Estimates from a network trained on simulations for possibly hypothetical materials (not simulated directly).

With ML-DFT (r2SCAN), we obtain for a film of La3Mo on a-HfSiO4 (remark: a learned potential made the glass) a rigid work of separation of 2.55 J/m².

With ML-DFT (r2SCAN), we obtain for a film of Mn3Ni on a-Al2O3 (remark: a learned potential made the glass) a rigid work of separation of 1.86 J/m².

With ML-DFT (r2SCAN), we obtain for a film of AuZr on a-ZrO2 (remark: a learned potential made the glass) a rigid work of separation of 3.37 J/m².

With ML-DFT (r2SCAN), we obtain for Ir3Rh on amorphous ZrO2 with 4.5 O/nm² between them (remark: a learned potential made the glass) a rigid work of separation of 2.17 J/m².

With ML-DFT (r2SCAN), we obtain for largely disordered Tl3Ni on amorphous Al2O3 with 7 O/nm² between them (remark: a learned potential made the glass) a rigid work of separation of 1.96 J/m².

Calculations on a film of crystalline NiRh on a-Al2O3, interfacial oxygen 4.5 nm⁻² with ML-DFT (r2SCAN) (remark: a learned potential made the glass) yield a rigid work of separation of 1.63 J/m².

With ML-DFT (r2SCAN), we obtain for a film of AgTi on a-ZrO2 (remark: a learned potential made the glass) a rigid work of separation of 2.54 J/m².

With ML-DFT (r2SCAN), we obtain for CrSn3 on amorphous ZrO2 (remark: a learned potential made the glass) a rigid work of separation of 0.58 J/m².

With ML-DFT (r2SCAN), we obtain for Mo3Ru on amorphous HfO2 (remark: a learned potential made the glass) a rigid work of separation of 2.72 J/m².

With ML-DFT (r2SCAN), we obtain for a film of InTi on a-Al2O3, interfacial oxygen 4.5 nm⁻² (remark: a learned potential made the glass) a rigid work of separation of 2.22 J/m².

With ML-DFT (r2SCAN), we obtain for a film of Re3Ru on a-ZrO2, interfacial oxygen 2 nm⁻² (remark: a learned potential made the glass) a rigid work of separation of 2.64 J/m².

With ML-DFT (r2SCAN), we obtain for a film of largely disordered AuZr on a-ZrO2 (remark: a learned potential made the glass) a rigid work of separation of 3.88 J/m².

Calculations on crystalline RuW on amorphous HfO2 with 4.5 O/nm² between them with ML-DFT (r2SCAN) (remark: a learned potential made the glass) yield a rigid work of separation of 2.75 J/m².

With ML-DFT (r2SCAN), we obtain for a film of crystalline Ta3Ir on a-HfSiO4 (remark: a learned potential made the glass) a rigid work of separation of 2.46 J/m².

Calculations on a film of Pt3Be on a-HfSiO4 with ML-DFT (r2SCAN) (remark: a learned potential made the glass) yield a rigid work of separation of 1.13 J/m².

With ML-DFT (r2SCAN), we obtain for a film of IrPt on a-HfSiO4, interfacial oxygen 7 nm⁻² (remark: a learned potential made the glass) a rigid work of separation of 0.98 J/m².

Calculations on a film of Tc3Pt on a-HfSiO4, interfacial oxygen 2 nm⁻² with ML-DFT (r2SCAN) (remark: a learned potential made the glass) yield a rigid work of separation of 1.38 J/m².

Calculations on TiMn on amorphous SiO2 with ML-DFT (r2SCAN) (remark: a learned potential made the glass) yield a rigid work of separation of 2.58 J/m².

Calculations on a film of crystalline vanadium carbide on a-Al2O3 with ML-DFT (r2SCAN) (remark: a learned potential made the glass) yield a rigid work of separation of 0.85 J/m².

Calculations on Ba3Pt on amorphous ZrO2 with 7 O/nm² between them with ML-DFT (r2SCAN) (remark: a learned potential made the glass) yield a rigid work of separation of 2.87 J/m².

Calculations on Sc3V on amorphous HfO2 with ML-DFT (r2SCAN) (remark: a learned potential made the glass) yield a rigid work of separation of 4.24 J/m².

Calculations on Pb3Ni on amorphous Al2O3 with ML-DFT (r2SCAN) (remark: a learned potential made the glass) yield a rigid work of separation of 0.21 J/m².

With ML-DFT (r2SCAN), we obtain for a film of crystalline Ti3Mg on a-HfO2 (remark: a learned potential made the glass) a rigid work of separation of 3.86 J/m².

With ML-DFT (r2SCAN), we obtain for a film of Be3Co on a-HfO2 (remark: a learned potential made the glass) a rigid work of separation of 3.38 J/m².

Calculations on a film of crystalline Nb3AlN4 on a-Al2O3 with ML-DFT (r2SCAN) (remark: a learned potential made the glass) yield a rigid work of separation of 1.92 J/m².

With ML-DFT (r2SCAN), we obtain for a film of crystalline molybdenum monocarbide on a-ZrO2 (remark: a learned potential made the glass) a rigid work of separation of 1.93 J/m².

Calculations on a film of crystalline Nb3ScC4 on a-ZrO2, interfacial oxygen 4.5 nm⁻² with ML-DFT (r2SCAN) (remark: a learned potential made the glass) yield a rigid work of separation of 3.81 J/m².

With ML-DFT (r2SCAN), we obtain for a film of Sc3Au on a-SiO2 (remark: a learned potential made the glass) a rigid work of separation of 3.26 J/m².

Calculations on a film of Bi3Ir on a-HfO2, interfacial oxygen 2 nm⁻² with ML-DFT (r2SCAN) (remark: a learned potential made the glass) yield a rigid work of separation of 1.07 J/m².

With ML-DFT (r2SCAN), we obtain for a film of Ir3Sb on a-ZrO2, interfacial oxygen 7 nm⁻² (remark: a learned potential made the glass) a rigid work of separation of 2.07 J/m².

Calculations on a film of Pt3Bi on a-ZrO2, interfacial oxygen 4.5 nm⁻² with ML-DFT (r2SCAN) (remark: a learned potential made the glass) yield a rigid work of separation of 2.06 J/m².

Calculations on NiW on amorphous ZrO2 with ML-DFT (r2SCAN) (remark: a learned potential made the glass) yield a rigid work of separation of 2.56 J/m².